Properties predicted by machine learning for real and hypothetical materials.

Within ML-r2SCAN+rVV10, amorphous Ge37Sb35Se28 (remark: a learned potential made the glass) is found to have an E of 34.9 GPa.
Within ML-r2SCAN+rVV10, amorphous Ge19Si18Te3S60 (remark: a learned potential made the glass) is found to have an E of 15.5 GPa.
Within ML-r2SCAN+rVV10, amorphous (HfO2)0.85(TeO2)0.114(Al2O3)0.036 (remark: a learned potential made the glass) is found to have an E of 133 GPa.
Within ML-r2SCAN+rVV10, amorphous (TiO2)0.541(Al2O3)0.176(La2O3)0.176(SiO2)0.108 (remark: a learned potential made the glass) is found to have an E of 104 GPa.
amorphous (La2O3)0.786(ZrO2)0.214 was studied in ML-r2SCAN+rVV10 (remark: a learned potential made the glass), where its E equals 82 GPa.
Within ML-DFT (r2SCAN), amorphous Co70Si12B18 (remark: a learned potential made the glass; the modulus is about 15% above a fully relaxed glass's) is found to have an E of 185 GPa.
amorphous Bi16Si14Se70 was studied in ML-r2SCAN+rVV10 (remark: a learned potential made the glass), where its E equals 15.2 GPa.
Within ML-r2SCAN+rVV10, amorphous Cr20Ni10Si60B10 (at.%, density 2.366 g/cm³) (remark: a learned potential made the glass) is found to have an E of 146 GPa.
Within ML-DFT (r2SCAN), amorphous W83Ca10N7 (remark: a learned potential made the glass; the modulus is about 15% above a fully relaxed glass's) is found to have an E of 155 GPa.
amorphous Zr71P29 was studied in ML-DFT (r2SCAN) (remark: a learned potential made the glass; the modulus is about 15% above a fully relaxed glass's), where its E equals 126 GPa.
Within ML-r2SCAN+rVV10, amorphous Al56Zr34Si10 oxide (remark: a learned potential made the glass) is found to have an E of 137 GPa.
amorphous Sb45Si17In38 was studied in ML-r2SCAN+rVV10 (remark: a learned potential made the glass), where its E equals 43.6 GPa.